Source of all values: a machine-learned model estimating the named method's output, not calculations or measurements. Some random noise has been added.

The short answer is that the surrogate HSE06 full dissociation energy (cost of separating the cluster into a vacancy and individual dopants, all neutral) for the dopant-decorated vacancy AlAsV in germanium is 2.3 eV.
In surrogate r2SCAN, the relaxed separation work associated with Zn(0001) on rhombohedral trifluoride-type AlF3(11-20) with S at a dose of 1.2e15 cm^-2 between them (remark: not checked against measurements) is about 0.29 J/m².
Evaluating the trap binding energy (last interstitial only, all species neutral, positive if trapped) for Fe at an interstitial site bound to a dopant-vacancy complex of composition SiV in Ge with surrogate HSE06 gives 3.9 eV.
Question: For Al3Sc(111) on rock salt-type HfC(001) with Zr at an areal density of 4.7 nm^-2 where the two meet (remark: this method has passed no lab check, and failed one on pairs that react), what is the separation energy per unit area (after relaxation, impurity kept on the side that minimizes the energy) in surrogate r2SCAN+rVV10? Answer: 2.88 J/m².
Here the segregation energy for the NiSi (MnP type)/Ge(111) interface with an extra Cr atom between lattice sites (remark: an idealized interface) is given by surrogate r2SCAN as -2.3 eV.
Note on the 1NN complex of Nb at an interstitial site with a single Au interstitial in Si: defect-pair binding energy (all species neutral, positive for attraction) with surrogate HSE06 is about 1.30 eV.
Result for the K/SiGe(110) heterointerface hosting a single Cu interstitial (remark: an idealized interface), surrogate r2SCAN level, dopant segregation energy (positive if the dopant prefers the semiconductor interior to every interface site): about -1.3 eV.
Applied to Sn on the Si sublattice at the junction of Pt2Si and SiGe(001) (remark: an idealized interface), surrogate r2SCAN gives the segregation energy (negative when the best interface site is more stable than a site inside the semiconductor) as 0.3 eV.
This section concerns Ni(001) bonded to rock salt-type LiF(110) with 1.3e15 N atoms per square centimetre in between (remark: this method failed a lab check: a work of adhesion's change between two substrates), whose work of adhesion (energy per area to part the interface into relaxed surfaces, leaving the impurity where the energy is lower) in surrogate r2SCAN+rVV10 is 0.4 J/m2.
For reference, the surrogate HSE06 neutral-pair binding energy (positive when the pair is more stable than its separate neutral parts) for the nearest-neighbour pair of O on a host lattice site and Ca on a host lattice site in Ge (Fd-3m) is 3.4 eV.
The surrogate HSE06 data give the neutral binding energy (referenced to the two isolated neutral defects, positive if pairing is favoured) for the Zr-on-Sc substitution and interstitial Ti on neighbouring sites in Sc2O3 as about 0.25 eV.
The entry for an extra Cl atom between lattice sites sitting between the YIr film and the Si(001) surface (remark: an idealized interface) records the surrogate r2SCAN bulk-to-interface transfer energy (dopant energy at the best interface site minus that in the semiconductor) as -3.3 eV.
The short answer is that the surrogate HSE06 pair binding strength (energy by which the neutral pair lies below its separate neutral constituents) for Ga at a site normally held by Si as a nearest neighbour of Sn on the Si sublattice in SiGe (F-43m) is about 0.22 eV.
